Task: estimate the ML-HSE06 + spin-orbit coupling result for In0.6875Al0.25Ga0.0625P/GaAs0.75Sb0.25 on AlP(001) (remark: this method failed a lab check).
Answer: Ev(first layer) - Ev(second layer) -1.0 eV